Surrogate-model predictions for materials that may not exist (not simulated directly):

- F-43m CdSe(110) on I4/mmm KrF2(101): ML-r2SCAN+rVV10 with HSE06 band edges ΔE$_v$ (CdSe relative to KrF$_2$) 2.60 eV
- SrZnO$_2$(100) [Pnma]/WSe$_2$(0001) [P6$_3$/mmc] heterojunction, fit 2: ML-r2SCAN+rVV10 with HSE06 band edges ΔE$_v$ (SrZnO$_2$ relative to WSe$_2$) 0.14 eV
- CaZrO$_3$(001) [Pnma]/CoF$_2$(100) [P4$_2$/mnm] heterojunction: ML-r2SCAN+rVV10 with HSE06 band edges ΔE$_v$ (CaZrO$_3$ relative to CoF$_2$) -0.80 eV
- Fm-3m BaTe(100) on Cmc21 Si2N2O(010): ML-r2SCAN+rVV10 with HSE06 band edges ΔE$_v$ (BaTe relative to Si$_2$N$_2$O) 1.73 eV
- Ca$_3$SiO(100) [Pnma]/AgAlS$_2$(101) [I$\bar{4}$2d] heterojunction: ML-r2SCAN+rVV10 with HSE06 band edges ΔE$_v$ (Ca$_3$SiO relative to AgAlS$_2$) 2.63 eV
- R-3 ZnTiO3(0001) on R-3m B6O(0001): ML-r2SCAN+rVV10 with HSE06 band edges ΔE$_v$ (ZnTiO$_3$ relative to B$_6$O) -1.69 eV
- GaP(110) [F$\bar{4}$3m]/CdB$_4$(101) [Pnma] heterojunction: ML-r2SCAN+rVV10 with HSE06 band edges ΔE$_v$ (GaP relative to CdB$_4$) -0.97 eV
- ScF$_3$(100) [Pm$\bar{3}$m]/HfS$_2$(0001) [P$\bar{3}$m1] heterojunction: ML-r2SCAN+rVV10 with HSE06 band edges ΔE$_v$ (ScF$_3$ relative to HfS$_2$) -5.01 eV
- Sr$_3$V$_2$O$_8$(0001) [R$\bar{3}$m]/InN(11$\bar{2}$0) [P6$_3$mc] heterojunction, fit 2: ML-r2SCAN+rVV10 with HSE06 band edges ΔE$_v$ (Sr$_3$V$_2$O$_8$ relative to InN) -2.23 eV
- Al$_4$CO$_4$(010) [Cmc2$_1$]/BaO(100) [Fm$\bar{3}$m] heterojunction: ML-r2SCAN+rVV10 with HSE06 band edges ΔE$_v$ (Al$_4$CO$_4$ relative to BaO) -2.59 eV
- ZnSe(110) [F$\bar{4}$3m]/BP(111)B [F$\bar{4}$3m] heterojunction: ML-r2SCAN+rVV10 with HSE06 band edges ΔE$_v$ (ZnSe relative to BP) -0.80 eV
- CaI$_2$(0001) [P$\bar{3}$m1]/BaS$_3$(001) [P$\bar{4}$2$_1$m] heterojunction: ML-r2SCAN+rVV10 with HSE06 band edges ΔE$_v$ (CaI$_2$ relative to BaS$_3$) -0.38 eV
- CaCl$_2$(100) [Pnnm]/SnO$_2$(100) [P4$_2$/mnm] heterojunction: ML-r2SCAN+rVV10 with HSE06 band edges ΔE$_v$ (CaCl$_2$ relative to SnO$_2$) 0.75 eV
- Cmc21 Bi2SiO5(100) on Amm2 BaTiO3(100), fit 2: ML-r2SCAN+rVV10 with HSE06 band edges ΔE$_v$ (Bi$_2$SiO$_5$ relative to BaTiO$_3$) 0.07 eV
- CaPtO$_3$(001) [Cmcm]/Ge(100) [Fd$\bar{3}$m] heterojunction, fit 2: ML-r2SCAN+rVV10 with HSE06 band edges ΔE$_v$ (CaPtO$_3$ relative to Ge) -1.65 eV
- Mg$_2$Si(111) [Fm$\bar{3}$m]/MgMoO$_4$(010) [C2/m] heterojunction: ML-r2SCAN+rVV10 with HSE06 band edges ΔE$_v$ (Mg$_2$Si relative to MgMoO$_4$) 4.44 eV
- rhombohedral LiCoO2(10-14)/TiO2(100) (P42/mnm) interface: ML-r2SCAN+rVV10 with HSE06 band edges ΔE$_v$ (LiCoO$_2$ relative to TiO$_2$) 0.82 eV
- Pnma GeSe(001) on R-3m NaInS2(10-14): ML-r2SCAN+rVV10 with HSE06 band edges ΔE$_v$ (GeSe relative to NaInS$_2$) 1.49 eV
- NdAlO$_3$(01$\bar{1}$2) [R$\bar{3}$c]/Cu$_3$NbSe$_4$(110) [P$\bar{4}$3m] heterojunction, fit 2: ML-r2SCAN+rVV10 with HSE06 band edges (remark: 4f levels left out) ΔE$_v$ (NdAlO$_3$ relative to Cu$_3$NbSe$_4$) -1.37 eV
- Pm-3m K3OI(100) on Fm-3m BaS(100): ML-r2SCAN+rVV10 with HSE06 band edges ΔE$_v$ (K$_3$OI relative to BaS) 0.38 eV
- RbN$_3$(112) [I4/mcm]/AgAlS$_2$(101) [I$\bar{4}$2d] heterojunction: ML-r2SCAN+rVV10 with HSE06 band edges ΔE$_v$ (RbN$_3$ relative to AgAlS$_2$) -1.06 eV
- F-43m TmNiSb(110) on I4/mcm TlInSe2(100): ML-r2SCAN+rVV10 with HSE06 band edges (remark: 4f levels left out) ΔE$_v$ (TmNiSb relative to TlInSe$_2$) 0.95 eV
- Ta$_2$O$_5$(111) [C2/c]/MgO(100) [Fm$\bar{3}$m] heterojunction, fit 2: ML-r2SCAN+rVV10 with HSE06 band edges ΔE$_v$ (Ta$_2$O$_5$ relative to MgO) -0.50 eV
- BeO(10$\bar{1}$0) [P6$_3$mc]/LaAlO$_3$(0001) [R$\bar{3}$c] heterojunction: ML-r2SCAN+rVV10 with HSE06 band edges ΔE$_v$ (BeO relative to LaAlO$_3$) 0.53 eV